Predictions of a model fitted to DFT for possibly hypothetical materials

Crystal, Space group, System, Functional, Remark, Result
DyHO, "R-3m, no. 166", fluorine incorporated on the oxygen sublattice, ML-HSE06 hybrid DFT, further charges may be stable; 4f levels left out, (+/0) thermodynamic transition level above the valence band edge 4.25 eV
a-In22Se16Te62, -, -, ML-r2SCAN with HSE06's shift, a learned potential made the glass; this method failed a lab check, predicted Tauc band gap 0.75 eV
a-Al0.62Ba0.26Si0.12O1.43, -, -, ML-r2SCAN meta-GGA, a learned potential made the glass, static relative permittivity ε_r 9.4
La4Zn16IrRh3, P-3, -, ML-r2SCAN meta-GGA, -, predicted VBM–CBM gap 0.00 eV